Machine-learning estimates, not calculations

{"formula": "diamond cubic Si", "sg": "Fd-3m", "case": "Ga_Si substitutional defect directly beside a single Al atom replacing Si", "xc": "ML-HSE06", "pair binding energy (Al_Si(-1) + Ga_Si(-1) → Al_Si–Ga_Si(-2)) [eV]": -0.67}
{"formula": "hafnium oxide (HfO₂)", "sg": "Pca2₁", "case": "defect pair of Mn at an interstitial site and vanadium at an interstitial site", "xc": "ML-predicted HSE06", "complex binding energy (energy released on pairing) for (Mnᵢ–vanadiumᵢ) (q = -3) from Mnᵢ (q = -1) + vanadiumᵢ (q = -2) [eV]": 0.49}
{"formula": "B1 MgO", "case": "C on O's site next to Zn on Mg's site", "xc": "ML-predicted HSE06", "remark": "shallow levels aren't counted", "ε(+4/+2) referenced to the valence band edge [eV]": 1.66}
{"formula": "wurtzite AlN", "case": "nearest-neighbour configuration of Ni at a site normally held by Al and the Cr_i defect", "xc": "ML-HSE06", "remark": "shallow levels aren't counted", "ε(+2/+1) referenced to the valence band edge [eV]": 0.93}
{"formula": "zinc-blende GaAs", "sg": "F-43m", "case": "Nb_Ga-Ti_Ga pair", "xc": "ML-estimated HSE06", "remark": "shallow levels aren't counted", "transition level above valence band (+1/0) [eV]": 0.77}
{"formula": "monoclinic ZrO2", "sg": "P21/c", "case": "Ta_Zr substitutional defect immediately neighbouring one Al atom in place of a host Zr atom", "xc": "estimated HSE06", "pair binding energy at total charge -1 [eV]": 0.09}
{"formula": "rhombohedral perovskite LaAlO3", "case": "Sr_La substitutional defect paired with interstitial Be at nearest-neighbour distance", "xc": "ML-HSE06", "remark": "shallow levels aren't counted", "ε(+1/-1) referenced to the valence band edge [eV]": 4.87}
{"formula": "diamond (C)", "case": "substitutional Mg on the C sublattice beside F replacing a C atom", "xc": "ML-estimated HSE06", "remark": "shallow levels aren't counted", "E(-2/-3) − E_VBM [eV]": 5.02}